Estimates, from a fitted model

Columns: ML-estimated highest phonon frequency [cm⁻¹]; ML-estimated formation enthalpy [eV/at.]
Nb3P | 410, -0.69
C6Li8O2N3Br | 1800, -0.86
TmTiO3 | 650, -3.59
Ba2AgGe3 | 220, -0.60
Ag2SnF6 | 570, -2.00
AuIrTe4 | 180, -0.18
Ir2PdSe2 | 290, -0.17
K2Mn3CoO8 | 680, -1.91
KCl0.17Br0.83 | 140, -2.07
InFeGe2O7 | 900, -1.88
FeSBr | 430, -0.63
Co2SnMoS6 | 420, -0.61
Cs2CdH4 | 1300, -0.23
N2H3 | 3600, -0.04
Mg3GeB6 | 820, -0.27
Cs2NaMn(ZrN)6 | 620, -1.33
NaFe1.65Ru0.05As2 | 300, -0.33
LiCdAs | 260, -0.55
BiZnNO (Pmc2_1, orthorhombic) | 700, -0.59
I2O7 (P212121) | 940, -0.17
Ag2CdSnS4 | 350, -0.43
Nb13Co8Ru | 320, -0.13
ZrSnO4 | 760, -2.90
Cs2NiO2 | 650, -1.34
TeFeMoO7 | 980, -1.58
Nd2CdS4 | 320, -1.88
SmAuHg2 | 130, -0.59
Ba3SiB4Te6S5 | 950, -0.93
NaSiPd | 400, -0.44
CsAs2H5O8 | 2500, -1.39
LuAgSe2 | 180, -1.31
CaO2 | 900, -2.26